Estimated by a model fitted to DFT

## Nd(0001) deposited on BaS(100)
ML-estimated r²SCAN+rVV10 results
remark: this method failed a lab check: work of separation
work of separation W_sep: 0.8 J m-2